Values estimated by a neural network for possibly hypothetical materials.

Hf2Zr2C3 (C2/m); ML-PBEsol; shear modulus: 135 GPa
Be1 Ga1 In10 Mg5 (Amm2, #38); ML-r²SCAN; shear modulus: 13 GPa
Bi5 La8 Te1 (I-4, #82); ML-r²SCAN; shear modulus: 25 GPa
Cu3 K1 Ni2 (P6/mmm, #191); ML-r²SCAN; shear modulus: 41 GPa